Machine-learning estimates for known or invented materials (not calculations)

With ML-r2SCAN meta-GGA, we obtain for Cu2Ge (Fm-3m) a modulus of rigidity (G) of 26.2 GPa. Calculations on SrCdCoP2O8 (P-1) with ML-PBEsol+U (remark: without LO-TO splitting) yield a highest Γ-point phonon frequency of 1119 cm^-1. With ML-r2SCAN+rVV10 with HSE06 band edges, we obtain for the Cu3Au (111)–Sc2Si2O7 (111) interface a φ_Bn of 2.34 eV. With ML-r2SCAN+rVV10 with HSE06 band edges, we obtain for a P-for-S substitution in In2Ag2Se3S (C2) (in the growth limit that most favours this defect) (remark: further charges may be stable) a formation energy with the Fermi level at midgap of 1.22 eV.